Task: estimate the ML-r2SCAN+rVV10 result for a Li3SbSe4(100) slab in Pna21.
Answer: surface energy 0.35 J m⁻²

Task: estimate the ML-r2SCAN result for La4CuNi2Au2 in P-3m1.
Answer: bulk modulus K 62 GPa

Task: estimate the ML-HSE06 + spin-orbit coupling result for the InN0.4375Sb0.5625/In0.375Al0.5Ga0.125As heterojunction, (001) orientation, at the in-plane lattice constant of GaAs (remark: this method failed a lab check).
Answer: barrier height for holes going from InN0.4375Sb0.5625 to In0.375Al0.5Ga0.125As 1.13 eV

Q: What does ML-r2SCAN give for a dilute solid solution of barium in elemental magnesium in P63/mmc?
A: The heat of solution with respect to the pure elemental solute is 1.30 eV.